Crystal	Symmetry	Case	Functional	Remark	Result
monoclinic C₉H₁₁IN₂O₄	#4	-	ML-r2SCAN+rVV10	-	estimated VBM–CBM gap 3.06 eV
NiB(010) [Cmcm]/B₄C(010) [Cm] contact	-	-	ML-r2SCAN+rVV10 with HSE06 band edges	this method failed a lab check	n-type Schottky barrier height 2.55 eV
tetragonal CdY₂Se₄	#82	-	ML-r2SCAN and r2SCAN+rVV10	-	electronic part of the relative permittivity (ε_el) 7.07
(120)-oriented orthorhombic MnPdAl surface	#42	-	ML-r²SCAN	-	surface formation energy 1.52 J/m^2
rhombohedral Sr₂CuO₂Br₂	#160	-	ML-r²SCAN	-	formation energy from the elements -2.12 eV/atom
Al-Si-O-N glass (cation ratio Al:Si = 53:47, N/(N+O) = 0.47)	-	-	ML-r2SCAN+rVV10	a learned potential made the glass	Young's modulus 181 GPa
tetragonal NiMoO₄ (nickel molybdate)	#88	-	ML-r²SCAN	without LO-TO splitting	highest phonon wavenumber at q = 0 (without LO–TO splitting) 909 1/cm
Ta₀.₆₄Zr₀.₁₇Al₀.₁₃Ba₀.₀₆Ox glass	-	-	ML-r2SCAN with HSE06's shift	a learned potential made the glass; this method failed a lab check	estimated Tauc optical gap 4.80 eV
rhombohedral La₃Sc₂Zn₁₀Ni₄Au₃	#160	-	ML-r²SCAN	-	estimated VBM–CBM gap 0.00 eV
tetragonal RbAg₄Ge₄	#87	-	ML-r²SCAN	-	estimated VBM–CBM gap 0.00 eV
orthorhombic Cu₃NbTe₂Se₂	#35	evaluated at temperature T = 300 K	ML-r²SCAN	-	k_L (no isotope scattering) 5.1 W/m-K
EuScGe2Sb2O12	P-6c2	-	ML-HSE	-	electronic part of the relative permittivity (ε_el) 3.64
BaNbO₃(100) [Pm3̄m] on top of DyH₂(111) [Fm3̄m]	-	-	ML-r2SCAN+rVV10	this method failed a lab check	ideal work of separation 1.57 J/m^2
amorphous La68N32 oxide	-	-	ML-r2SCAN+rVV10	a learned potential made the glass	E_form -3.08 eV/atom
monoclinic Ce₉Zr₅Ti₁₀O₄₈	#14	evaluated at temperature T = 300 K	ML-r²SCAN	-	k_L (no isotope scattering) 2.62 W/m-K
monoclinic VSN	#14	sulfur vacancy diffusion, ion charge: -2, path: the easiest	ML-HSE06 on a learned potential's paths	-	activation barrier for hopping 1.02 eV